Properties predicted by machine learning for known or invented materials (not first-principles results)

We ran ML-r²SCAN on Y2Rh4Ga3 (Cmce) and found that its interband imaginary permittivity ε″ at 2 eV is 20.9.
When Nd (Fm-3m) is calculated with ML-r²SCAN, the product of resistivity and mean free path is 10.1 ×10⁻¹⁶ Ω m².
We ran ML-r2SCAN+rVV10 on bcc Mo(100)/orthorhombic SrCaSi(100) and found that its interface dipole is 2.41 eV.
When ThMnF6 (P-31c) is calculated with ML-r2SCAN+rVV10 and r2SCAN, the αe is 14.2.
When C14H22O8P2S2 (P-1) is calculated with ML-r2SCAN+rVV10, the Poisson's ratio σ is 0.305.
When In4Si3S12 (P21/c) is calculated with ML-r²SCAN, the volume is 23.7 Å³/atom.
We ran ML-r2SCAN shifted to the HSE06 gap on Mg4PoSe3 (P-6m2) and found that its linear absorption coefficient (direct transitions, 589 nm) is 0.7 per μm.
When ZrRhAl (P3m1) is calculated with ML-r²SCAN, the product of resistivity and mean free path is 16.0 ×10⁻¹⁶ Ω m².
We ran ML-HSE06 on CaMg5Al4C2O15 (Pbam) and found that its refr. index is 1.70.
When ordered Al0.25Ga0.75CuBr4 (P-42c) is calculated with ML-HSE06, the predicted smallest same-k valence-to-conduction gap with SOC is 2.95 eV.
We ran ML-r²SCAN on RbK4Np3O12 (Im-3m) and found that its mh* (DOS) is 33.0 m₀.
When TiRuNi2 (P4/mmm) is calculated with ML-r²SCAN, the position of the reflectivity dip is 545 nm.